YTa2O6Br in Imma, orthorhombic, (1 0 3) surface by ML-r²SCAN → ionization energy 6.9 eV